Properties predicted by machine learning for materials that may not exist (not first-principles results):

ML-r2SCAN predicts that amorphous SiO2/HfO2 with an oxide layer of 75% W and 25% Ta (remark: a learned potential made the glass; this method failed a lab check; the HfO2 is largely crystalline) has a shift in threshold voltage of -0.216 V. ML-r²SCAN+rVV10 gives Mg0.52Si0.48O0.771N0.473 glass (remark: a learned potential made the glass) a mass per unit volume of 2.88 g/cm3.